Estimated by a model fitted to DFT

GaP, Te-for-P substitution paired with a Te-for-P substitution; surrogate HSE06 hybrid DFT; Eb ((Te_P–Te_P)^{2+} formed from Te_P^{1+} + Te_P^{1+}, positive if bound): -0.41 eV
CdTe, Ga-for-Te substitution paired with a N-for-Te substitution; estimated HSE06 hybrid DFT; Eb (neutral defects, positive if bound): 0.98 eV
monoclinic ZrO2 in P21/c, Be on Zr's site next to Sc on Zr's site; ML-HSE06 hybrid DFT; Eb (Fermi energy at mid-gap, positive if bound): -0.19 eV
cuprite (Cu2O), Al-for-Cu substitution paired with a H interstitial defect; ML-estimated HSE06 hybrid DFT; Eb ((Al_Cu–H_i)^{1+} formed from Al_Cu^{1+} + H_i^{0}, positive if bound): 0.82 eV
beta-Si3N4 in P63/m, Be on Si's site next to Sn on Si's site; ML-HSE06 hybrid DFT; Eb ((Be_Si–Sn_Si)^{2-} formed from Be_Si^{2-} + Sn_Si^{0}, positive if bound): 0.13 eV
GaN, Li-for-Ga substitution paired with a Sr-for-Ga substitution; ML-HSE06 hybrid DFT; Eb ((Li_Ga–Sr_Ga)^{3-} formed from Li_Ga^{2-} + Sr_Ga^{1-}, positive if bound): -0.73 eV
wurtzite AlN in P63mc, O on N's site next to Sn on Al's site; surrogate HSE06 hybrid DFT; Eb ((O_N–Sn_Al)^{0} formed from O_N^{1+} + Sn_Al^{1-}, positive if bound): 2 eV
MgO in Fm-3m, B on Mg's site next to S on O's site; estimated HSE06 hybrid DFT; Eb ((B_Mg–S_O)^{1+} formed from B_Mg^{1+} + S_O^{0}, positive if bound): 1.57 eV
ZnO, C-for-O substitution paired with a vacancy on the Zn sublattice; ML-predicted HSE06 hybrid DFT; Eb ((C_O–V_Zn)^{5+} formed from C_O^{4+} + V_Zn^{1+}, positive if bound): 6.03 eV
HfZrO4 in Pc, C-for-Hf substitution paired with a F-for-O substitution, chemically ordered alloy; estimated HSE06 hybrid DFT; Eb ((C_Hf–F_O)^{3-} formed from C_Hf^{4-} + F_O^{1+}, positive if bound): 1.53 eV
InGaZnO4 in P2/m, Hf-for-Zn substitution paired with a Zr-for-Ga substitution, chemically ordered alloy; ML-HSE06 hybrid DFT; Eb ((Hf_Zn–Zr_Ga)^{3+} formed from Hf_Zn^{2+} + Zr_Ga^{1+}, positive if bound): -0.4 eV
low quartz (SiO2), Ge-for-Si substitution paired with a Nb-for-Si substitution; surrogate HSE06 hybrid DFT; Eb ((Ge_Si–Nb_Si)^{0} formed from Ge_Si^{0} + Nb_Si^{0}, positive if bound): 0.11 eV
monoclinic Ga2O3, vacancy on the Ga sublattice paired with an O interstitial; ML-predicted HSE06 hybrid DFT; Eb ((V_Ga–O_i)^{2-} formed from V_Ga^{2-} + O_i^{0}, positive if bound): 1.55 eV
zinc-blende AlAs in F-43m, S on As's site next to a vacancy of As; ML-predicted HSE06 hybrid DFT; Eb ((S_As–V_As)^{1-} formed from S_As^{1+} + V_As^{1-} + e⁻, positive if bound): 0.69 eV
fluorite CaF2, B-for-Ca substitution paired with a Lu-for-Ca substitution; ML-HSE06 hybrid DFT; Eb ((B_Ca–Lu_Ca)^{2+} formed from B_Ca^{1+} + Lu_Ca^{1+}, positive if bound): 0.01 eV
alpha-Al2O3, H interstitial defect paired with a Ni interstitial defect; ML-estimated HSE06 hybrid DFT; Eb ((H_i–Ni_i)^{2+} formed from H_i^{1+} + Ni_i^{1+}, positive if bound): -0.21 eV
rutile GeO2, Si-for-O substitution paired with a Cu interstitial defect; estimated HSE06 hybrid DFT; Eb (neutral defects, positive if bound): 2.42 eV
h-BN in P6_3/mmc, Al-for-B substitution paired with a Na-for-B substitution; surrogate HSE06 hybrid DFT; Eb (neutral defects, positive if bound): 1.15 eV
bixbyite Sc2O3, Sc-on-O antisite paired with a vacancy on the O sublattice; surrogate HSE06 hybrid DFT; Eb ((Sc_O–V_O)^{2-} formed from Sc_O^{1-} + V_O^{1-}, positive if bound): 1.08 eV
hafnon (HfSiO4), B-for-Si substitution paired with a Mo-for-Si substitution; ML-estimated HSE06 hybrid DFT; Eb ((B_Si–Mo_Si)^{2+} formed from B_Si^{0} + Mo_Si^{2+}, positive if bound): 0.19 eV
InP, P-on-In antisite paired with a Cr interstitial defect; estimated HSE06 hybrid DFT; Eb ((P_In–Cr_i)^{0} formed from P_In^{0} + Cr_i^{0}, positive if bound): 1.21 eV
zinc-blende SiGe in F-43m, vacancy of Ge next to interstitial vanadium (V, which isn't a vacancy), an ordered alloy; ML-estimated HSE06 hybrid DFT; Eb ((V_Ge–vanadium_i)^{0} formed from V_Ge^{1-} + vanadium_i^{1+}, positive if bound): 2.6 eV
4H-SiC in P6_3mc, F-for-C substitution paired with a Ge-for-C substitution; ML-HSE06 hybrid DFT; Eb ((F_C–Ge_C)^{3+} formed from F_C^{3+} + Ge_C^{0}, positive if bound): 0.42 eV
zircon (ZrSiO4), B-for-Zr substitution paired with a W-for-Zr substitution; ML-estimated HSE06 hybrid DFT; Eb ((B_Zr–W_Zr)^{2+} formed from B_Zr^{0} + W_Zr^{2+}, positive if bound): 0.38 eV